Estimates for ideal, clean interfaces

P63/mmc WB2(0001) on P63/mmc NbSe2(0001) / ML-r²SCAN+rVV10 / work of separation 2.53 J/m²